Learned estimates of DFT results for real and hypothetical materials (not simulated directly)

Q: What does ML-r²SCAN with HSE06 band edges give for ErBi on a SiGe(001) substrate (remark: this method failed a lab check; 4f levels left out)?
A: The electron barrier is 0.42 eV.

Task: estimate the ML-r²SCAN with HSE06 band edges result for Cr<sub>3</sub>Si on an AlGaN<sub>2</sub>(000-1) substrate (remark: this method failed a lab check).
Answer: electron barrier 1.57 eV

Task: estimate the ML-r²SCAN with HSE06 band edges result for Zr<sub>3</sub>In on an AlSb(110) substrate (remark: this method failed a lab check).
Answer: electron barrier 0.79 eV

Q: What does ML-r²SCAN with HSE06 band edges give for CoGa<sub>3</sub> on a β-Ga<sub>2</sub>O<sub>3</sub>(-201) substrate (remark: this method failed a lab check)?
A: The electron barrier is 0.47 eV.

Q: What does ML-r²SCAN with HSE06 band edges give for PtBi<sub>2</sub> on a Ge(001) substrate (remark: this method failed a lab check)?
A: The electron barrier is 0.66 eV.

Q: What does ML-r²SCAN with HSE06 band edges give for MgGa<sub>2</sub> on a diamond(001) substrate (remark: this method failed a lab check)?
A: The electron barrier is 4.55 eV.

Task: estimate the ML-r²SCAN with HSE06 band edges result for PtIn<sub>2</sub> on a SiGe(001) substrate (remark: this method failed a lab check).
Answer: electron barrier 0.83 eV

Q: What does ML-r²SCAN with HSE06 band edges give for PdGa on an InAs(001) substrate (remark: this method failed a lab check)?
A: The electron barrier is -0.31 eV.

Task: estimate the ML-r²SCAN with HSE06 band edges result for V<sub>2</sub>H on a ZnO(000-1) substrate (remark: this method failed a lab check).
Answer: electron barrier 0.15 eV

Q: What does ML-r²SCAN with HSE06 band edges give for BeAu on a Si(111) substrate (remark: this method failed a lab check)?
A: The electron barrier is 0.70 eV.

Q: What does ML-r²SCAN with HSE06 band edges give for Hf<sub>2</sub>Ga on a Ga<sub>2</sub>AsSb(001) substrate (remark: this method failed a lab check)?
A: The electron barrier is 0.06 eV.

Task: estimate the ML-r²SCAN with HSE06 band edges result for TiIr on an AlGaN<sub>2</sub>(10-10) substrate (remark: this method failed a lab check).
Answer: electron barrier 1.54 eV

Task: estimate the ML-r²SCAN with HSE06 band edges result for BaGe on a ZnO(0001) substrate (remark: this method failed a lab check).
Answer: electron barrier -0.79 eV

Q: What does ML-r²SCAN with HSE06 band edges give for PdCu3 on O-terminated diamond(110) (remark: this method failed a lab check)?
A: The electron barrier is 3.36 eV.

Task: estimate the ML-r²SCAN with HSE06 band edges result for Ir on a SiGe(110) substrate (remark: this method failed a lab check).
Answer: electron barrier 0.78 eV

Task: estimate the ML-r²SCAN with HSE06 band edges result for LaPt5 on AlN(000-1) (remark: this method failed a lab check).
Answer: electron barrier 3.62 eV

Task: estimate the ML-r²SCAN with HSE06 band edges result for GdB<sub>2</sub> on a Cd<sub>2</sub>SeTe(001) substrate (remark: this method failed a lab check; 4f levels left out).
Answer: electron barrier -0.14 eV

Task: estimate the ML-r²SCAN with HSE06 band edges result for Pt<sub>3</sub>Ga on an O-terminated diamond(110) substrate (remark: this method failed a lab check).
Answer: electron barrier 3.28 eV

Q: What does ML-r²SCAN with HSE06 band edges give for SnP<sub>3</sub> on a Ge(110) substrate (remark: this method failed a lab check)?
A: The electron barrier is 0.43 eV.

Q: What does ML-r²SCAN with HSE06 band edges give for Co<sub>2</sub>Si on a GaN(10-10) substrate (remark: this method failed a lab check)?
A: The electron barrier is 1.03 eV.

Q: What does ML-r²SCAN with HSE06 band edges give for Hf<sub>3</sub>Si<sub>2</sub> on an α-Ga<sub>2</sub>O<sub>3</sub>(0001) substrate (remark: this method failed a lab check)?
A: The electron barrier is -0.01 eV.

Q: What does ML-r²SCAN with HSE06 band edges give for ZrOs on an AlGaAs<sub>2</sub>(001) substrate (remark: this method failed a lab check)?
A: The electron barrier is 0.75 eV.

Q: What does ML-r²SCAN with HSE06 band edges give for HfMo<sub>2</sub> on a Ge(110) substrate (remark: this method failed a lab check)?
A: The electron barrier is 0.49 eV.

Q: What does ML-r²SCAN with HSE06 band edges give for YTe on an AlGaN<sub>2</sub>(0001) substrate (remark: this method failed a lab check)?
A: The electron barrier is 0.86 eV.

Task: estimate the ML-r²SCAN with HSE06 band edges result for NbSn<sub>2</sub> on an AlGaN<sub>2</sub>(000-1) substrate (remark: this method failed a lab check).
Answer: electron barrier 2.45 eV

Q: What does ML-r²SCAN with HSE06 band edges give for NbCr<sub>2</sub> on a 3C-SiC(110) substrate (remark: this method failed a lab check)?
A: The electron barrier is 0.42 eV.

Task: estimate the ML-r²SCAN with HSE06 band edges result for HfIr<sub>3</sub> on a ZnO(0001) substrate (remark: this method failed a lab check).
Answer: electron barrier -0.71 eV

Q: What does ML-r²SCAN with HSE06 band edges give for WN on AlP(110) (remark: this method failed a lab check)?
A: The electron barrier is 0.56 eV.

Q: What does ML-r²SCAN with HSE06 band edges give for Ni<sub>2</sub>Si on a GaN(000-1) substrate (remark: this method failed a lab check)?
A: The electron barrier is 0.82 eV.

Q: What does ML-r²SCAN with HSE06 band edges give for Sc3In on Ge(110) (remark: this method failed a lab check)?
A: The electron barrier is 0.47 eV.

Q: What does ML-r²SCAN with HSE06 band edges give for LaH2 on c-BN(110) (remark: this method failed a lab check)?
A: The electron barrier is 2.18 eV.

Task: estimate the ML-r²SCAN with HSE06 band edges result for TaGe<sub>2</sub> on a 3C-SiC(001) substrate (remark: this method failed a lab check).
Answer: electron barrier 0.49 eV